AgAlGeTe4 (No. 82)
functional: ML-r²SCAN with spin–orbit coupling
conduction-band spin splitting: 0 meV

RbCaTiF7 (No. 63)
functional: ML-r²SCAN with spin–orbit coupling
SOC-corrected r2SCAN band gap: 4.9 eV